Surrogate-model predictions

At the ML-predicted HSE06 level, B on Si's site next to Ca on Si's site in diamond cubic Si (Fd-3m) (remark: shallow levels aren't counted) shows a trap level E_t − E_v (-1/-2) of 1.06 eV.
At the ML-estimated HSE06 level, a selenium–iron defect pair (Se_{N}–Fe_{i}) in alpha-GaN (remark: shallow levels aren't counted) shows a trap level E_t − E_v (+3/+2) of 0.39 eV.
According to ML-r2SCAN, interstitial silicon (Si_{i}) diffusion in ordered crystalline GaInO4Zn (P2/m) (q = +2) has a migration barrier of 1.32 eV.
At the surrogate HSE06 level, Sr on Mo's site next to interstitial Cu in 2H-MoS2 (P63/mmc) shows a binding energy E_b for neutral pair from neutral constituents (positive means attraction) of 1.66 eV.